compound & space group & functional & electron effective mass [m₀] \\
\hline
SnZrF$_{6}$ & P2/c & ML-r²SCAN & 1.95 \\
Pd$_{2}$Cu$_{14}$Se$_{3}$O$_{9}$ & P$\bar{1}$ & ML-r2SCAN+U & 2.48 \\
Pb$_{2}$TlNaI$_{6}$ & R3 & ML-r2SCAN+rVV10 & 0.72 \\
Bi$_{2}$K$_{6}$O & C2/c & ML-r²SCAN & 0.212 \\
ZnNa$_{2}$GeS$_{4}$ & I$\bar{4}$ & ML-r2SCAN, without spin-orbit coupling, over all directions & 0.45 \\
Li3Tl(NO3)4 & R32 & ML-r²SCAN & 5.4 \\
YLiRbCl$_{5}$ & C2/c & ML-r2SCAN+rVV10 & 1.85 \\
In$_{2}$GeS & I$\bar{4}$2d & ML-HSE06 with spin-orbit coupling where it matters, over all directions & 0.064 \\
TaMnCaO$_{5}$ & C2/c & ML-r2SCAN+U & 2.51 \\
Bi$_{2}$Be$_{2}$P$_{4}$O$_{15}$ & P$\bar{1}$ & ML-r2SCAN+rVV10 & 2.21 \\
PtS$_{4}$F & P$\bar{1}$ & ML-r2SCAN+rVV10 & 0.98 \\
Sn$_{4}$PuKFr$_{3}$Br$_{15}$ & P$\bar{1}$ & ML-r2SCAN+rVV10 & 19.2 \\
C$_{16}$H$_{22}$Br$_{2}$N$_{2}$ & P$\bar{1}$ & ML-r2SCAN+rVV10 & 5.1 \\
BiBaO$_{2}$Br & Cmcm & ML-r2SCAN+rVV10 & 0.79 \\
CsWO$_{8}$P$_{2}$ & P2$_{1}$/c & ML-r2SCAN+U & 12.7 \\
PtGeSeS$_{2}$ & C2/m & ML-r2SCAN+rVV10 & 0.44 \\
In$_{10}$MnCa$_{3}$Te$_{12}$S$_{7}$ & P4/nmm & ML-r2SCAN+rVV10 & 0.34 \\
PaSrCs$_{2}$Te$_{4}$ & P2/m & ML-r2SCAN+rVV10 & 6.5 \\
PdZrTiO6 & P42nm & ML-r2SCAN+U & 0.88 \\
V$_{2}$CdF$_{12}$ & P2$_{1}$ & ML-r2SCAN+U & 24.5 \\
ordered In$_{0.8}$Ga$_{0.2}$As & I$\bar{4}$ & ML-HSE06 with spin-orbit coupling where it matters, over all directions & 0.050 \\
In$_{3}$SbO$_{7}$ & P$\bar{4}$2$_{1}$m & ML-r2SCAN+rVV10 & 0.209 \\
Ca$_{9}$H$_{18}$TeO$_{17}$ & Cm & ML-r2SCAN+rVV10 & 0.73 \\
C$_{15}$H$_{14}$ClN$_{3}$O$_{5}$ & P$\bar{1}$ & ML-r2SCAN+rVV10 & 9.2 \\